{"formula": "Sr4Sn3O10", "sg": "I4/mmm, #139", "case": "C at the O position", "xc": "ML-HSE06", "remark": "further charges may be stable", "(0/+) CTL below the CBM [eV]": 1.0}
{"formula": "K2Zn2ZrS5", "sg": "Cmc21, #36", "xc": "ML-r²SCAN+rVV10 and r²SCAN", "highest piezoelectric d constant for shear deformation [pC/N]": 10}
{"formula": "DyCu4In", "sg": "F-43m, #216", "xc": "ML-r2SCAN", "unscreened plasma energy of the conduction electrons [eV]": 1.7}
{"formula": "HgH3IBr2O", "sg": "Pm", "xc": "ML-r²SCAN+rVV10", "average sound velocity [km/s]": 1.3}
{"formula": "VAg3", "sg": "Pmmn, #59", "xc": "ML-r2SCAN", "lattice vibrational free energy at 100 K [meV atom⁻¹]": 18}
{"formula": "Sr3GdSn12O15N", "sg": "P3, #143", "xc": "ML-r2SCAN", "largest local moment [μ_B]": 7}
{"formula": "TbZrC", "sg": "Imma, #74", "case": "neutral vacancy on the C sublattice", "xc": "ML-r2SCAN", "remark": "4f moments left out", "vacancy-induced change in total magnetic moment [μ_B]": 0.00}
{"formula": "SrHfAg", "sg": "P4/nmm, #129", "xc": "ML-r2SCAN", "spectral width of the hyperbolic regime [eV]": 0.00}
{"formula": "Zn3Al2Ge3P8", "sg": "P-4", "xc": "ML-r2SCAN", "longitudinal piezoelectric e constant maximised over direction [C/m²]": 0.1}
{"formula": "ZrMo2Mn9", "sg": "Cm", "xc": "ML-r2SCAN", "minimum unscreened plasma frequency [eV]": 1.1}
{"formula": "CrTiTe4", "sg": "P2/m, #10", "xc": "ML-r²SCAN+rVV10", "N(E_F) including spin-orbit coupling [per eV per atom]": 0.36}
{"formula": "cubic Cu3NbSe4(110)/cubic LaSb(100) interface", "xc": "ML-r²SCAN+rVV10", "minimum atom–atom distance between film and substrate [Å]": 2.4}
{"formula": "Sr2Pt3Zr", "sg": "C2, #5", "xc": "ML-r2SCAN", "transverse contraction ratio": 0.33}
{"formula": "orthorhombic Cu2SnTe3(010)/orthorhombic InBr(010) interface, fit 2", "xc": "ML-r²SCAN+rVV10", "interface dipole Δ [eV]": 0.3}
{"formula": "NaMgBrCl2", "sg": "Pnma, #62", "case": "neutral vacancy on the Na sublattice", "xc": "ML-r²SCAN+rVV10", "vacancy-induced change in total magnetic moment [μ_B]": 0.85}
{"formula": "W3Ga", "sg": "Pm-3n, #223", "case": "(100)-oriented surface", "xc": "ML-r2SCAN", "half the trace of the surface stress tensor (tensile positive) [N/m]": 3.3}
{"formula": "Cs2Ca11Co3(SeO3)16", "sg": "C2, #5", "xc": "ML-r²SCAN+U", "saturation magnetization [T]": 0.05}
{"formula": "Sc2PdTl2", "sg": "I4/mmm", "xc": "ML-r2SCAN", "stiffness matrix element C13 [GPa]": 60}
{"formula": "Fr3Ca2PbF9", "sg": "P-3m1, #164", "xc": "ML-r²SCAN + SOC", "VB spin splitting [meV]": 0.0}
{"formula": "Ti7Ni4Ag4Rh6O40", "sg": "P3m1", "xc": "ML-r²SCAN+U", "transverse contraction ratio": 0.32}
{"formula": "Ga2S3", "sg": "Cc", "case": "Mg on Ga's site", "xc": "ML-r²SCAN with HSE06 band edges", "remark": "further charges may be stable", "(-/0) CTL below the CBM [eV]": 2.2}
{"formula": "Sc8Te", "sg": "P-62m", "xc": "ML-r2SCAN", "stiffness matrix element C12 [GPa]": 36}
{"formula": "HoCdIn", "sg": "P-62m, #189", "xc": "ML-r2SCAN", "root-mean-square Fermi velocity [×10⁵ m/s]": 4.8}
{"formula": "Dy3Zn5", "sg": "Cmcm, #63", "xc": "ML-r2SCAN", "lowest-energy plasmon [eV]": 13}